Estimates for ideal, clean interfaces

{"compound": "BaO (100) (Fm-3m)/CaF₂ (110) (Fm-3m)", "method": "ML-predicted r2SCAN+rVV10", "work of separation [J/m2]": 0.5}
{"compound": "MgAu (110) (Pm-3m)/LaRh (010) (Cmcm)", "method": "ML-predicted r2SCAN+rVV10", "work of separation [J/m2]": 1.6}
{"compound": "Nb (110) (Im-3m)/Sr₂Ru₃O₁₀ (100) (C2/m)", "method": "ML-predicted r2SCAN+rVV10", "work of separation [J/m2]": 4}
{"compound": "Pb(001) on B-ended W2B(001) (CuAl2 structure)", "method": "ML-predicted r2SCAN+rVV10", "remark": "this method has passed no lab check, and failed one on pairs that react", "work of separation [J/m2]": 1.4}